Estimates for ideal, clean interfaces

## P6_3/mmc Os(10-10)/P-6m2 NbN(10-10)
ML-predicted r2SCAN+rVV10 results
work of separation W_sep: 3.38 J/m^2

## Fm-3m HoTe(100)/Fm-3m Pd(100)
ML-predicted r2SCAN+rVV10 results
work of separation W_sep: 2.98 J/m^2

## Na(110) bonded to Al-terminated Ti3AlC2(0001) (312 MAX structure)
ML-predicted r2SCAN+rVV10 results
remark: this method has passed no lab check, and failed one on pairs that react
work of separation W_sep: 1.04 J/m^2

## P6/mmm NbAu2(10-11)/P4/nmm LaOBr(001)
ML-predicted r2SCAN+rVV10 results
remark: this method failed a lab check: work of separation
work of separation W_sep: 0.59 J/m^2

## Fm-3m NaI(100)/I4/mmm Na2HgO2(110)
ML-predicted r2SCAN+rVV10 results
work of separation W_sep: 0.33 J/m^2

## Ibam Ti6Ge5(110)/P6_422 TaSi2(10-11)
ML-predicted r2SCAN+rVV10 results
work of separation W_sep: 3.36 J/m^2

## Fm-3m Pt(111)/Fm-3m Xe(111)
ML-predicted r2SCAN+rVV10 results
remark: this method failed a lab check: work of separation
work of separation W_sep: 0.34 J/m^2

## Nb(110) bonded to Zr-terminated SrZrO3(101) (orthorhombic perovskite structure)
ML-predicted r2SCAN+rVV10 results
remark: this method failed a lab check: a work of adhesion's change between two substrates
work of separation W_sep: 1.79 J/m^2

## R-3m RbTmS2(0001)/I4/mmm Pr2O2Te(101)
ML-predicted r2SCAN+rVV10 results
work of separation W_sep: 0.99 J/m^2

## P6_3/mcm Ti5Si3(10-10)/Ia-3 Lu2O3(110)
ML-predicted r2SCAN+rVV10 results
remark: this method failed a lab check: work of separation
work of separation W_sep: 2.31 J/m^2

## I4/mmm Pt2Si(100) on R-3m KPrO2(0001)
ML-predicted r2SCAN+rVV10 results
remark: this method failed a lab check: work of separation
work of separation W_sep: 0.64 J/m^2

## P63/mcm Nb5N6(0001) on P-3m1 MgO2H2(0001)
ML-predicted r2SCAN+rVV10 results
remark: this method failed a lab check: work of separation
work of separation W_sep: 1.96 J/m^2

## Pbcn V2C(110) on Cmcm TaB(010)
ML-predicted r2SCAN+rVV10 results
work of separation W_sep: 5.34 J/m^2

## P6/mmm TaB2(10-12) on Fm-3m NbN(100)
ML-predicted r2SCAN+rVV10 results
work of separation W_sep: 3.99 J/m^2

## P4/mbm Hf3Si2(111)/Cmcm ScSi(001)
ML-predicted r2SCAN+rVV10 results
work of separation W_sep: 2.86 J/m^2

## I4_1md NbP(001)/P3_121 Te(10-10)
ML-predicted r2SCAN+rVV10 results
remark: this method failed a lab check: work of separation
work of separation W_sep: 3.07 J/m^2

## Fm-3m ThO2(111)/C2/c LaNbO4(22-1)
ML-predicted r2SCAN+rVV10 results
work of separation W_sep: 1.74 J/m^2

## Cmcm ZrGe2(010)/Pm-3m YMg(100)
ML-predicted r2SCAN+rVV10 results
work of separation W_sep: 3.51 J/m^2

## P3121 IrGe4(10-11) on R-3m PtCoO2(0001)
ML-predicted r2SCAN+rVV10 results
work of separation W_sep: 4.39 J/m^2

## P-3m1 PtSe2(0001) on P4/mmm MnIr(110)
ML-predicted r2SCAN+rVV10 results
work of separation W_sep: 1.82 J/m^2

## Ibam Ba2ZnAs2(110)/R-3m CaCN2(11-20)
ML-predicted r2SCAN+rVV10 results
work of separation W_sep: 0.8 J/m^2

## Pm-3m FeNi3(111) on P63/mmc Sr(0001)
ML-predicted r2SCAN+rVV10 results
work of separation W_sep: 2.33 J/m^2

## P6_3/mmc Be(10-10)/Im-3m Na(100)
ML-predicted r2SCAN+rVV10 results
work of separation W_sep: 1.28 J/m^2

## Cr(110) bonded to Nb2C(01−11) (anti-CdI2 structure)
ML-predicted r2SCAN+rVV10 results
remark: this method has passed no lab check, and failed one on pairs that react
work of separation W_sep: 4.08 J/m^2